Estimates for ideal, clean interfaces

When P6/mmm LaZn5(11-21) on P21/c MoO2(010) is calculated with ML-predicted r²SCAN+rVV10, the ideal work of separation (W_sep) is 1.7 J/m2.

When rock-salt LiI (110)/orthorhombic NiFe2O4 (100) [spinel (110)] is calculated with ML-predicted r²SCAN+rVV10, the ideal work of separation (W_sep) is 1.14 J/m2.

We ran ML-predicted r²SCAN+rVV10 on P63/mcm Hf5Al3N(10-10) on Fm-3m NbN(100) and found that its ideal work of separation (W_sep) is 2.45 J/m2.

We ran ML-predicted r²SCAN+rVV10 on FeB-type ZrGe (110)/cubic MgS (100) (remark: this method failed a lab check: work of separation) and found that its ideal work of separation (W_sep) is 0.68 J/m2.

When L12 VRh3 (100)/rock-salt LiF (100) is calculated with ML-predicted r²SCAN+rVV10 (remark: this method failed a lab check: work of separation), the ideal work of separation (W_sep) is 0.5 J/m2.

When orthorhombic SrSn (010)/tetragonal BaTiO3 (110) is calculated with ML-predicted r²SCAN+rVV10 (remark: this method failed a lab check: work of separation), the ideal work of separation (W_sep) is 0.88 J/m2.

We ran ML-predicted r²SCAN+rVV10 on tetragonal NbTe4 (110)/MAX-phase Zr2InN (0001) and found that its ideal work of separation (W_sep) is 2.6 J/m2.

When Pm-3m TmTl(100) on Pnma Sr2Ge(001) is calculated with ML-predicted r²SCAN+rVV10 (remark: this method failed a lab check: work of separation), the ideal work of separation (W_sep) is 1.51 J/m2.

We ran ML-predicted r²SCAN+rVV10 on Ir (001) on a tungsten carbide-type TaN (10−10) substrate (remark: this method has passed no lab check, and failed one on pairs that react) and found that its separation work is 3.15 J/m2.

We ran ML-predicted r²SCAN+rVV10 on CsCl-type SmRh (100)/pyrochlore Bi2Ru2O7 (100) and found that its ideal work of separation (W_sep) is 4.46 J/m2.

We ran ML-predicted r²SCAN+rVV10 on Fd-3m LiZn(100) on Pm-3n Mo3Ge(100) and found that its ideal work of separation (W_sep) is 2.82 J/m2.

When cubic Fe (110)/tetragonal CdSnAs2 (110) is calculated with ML-predicted r²SCAN+rVV10 (remark: this method failed a lab check: work of separation), the ideal work of separation (W_sep) is 2.26 J/m2.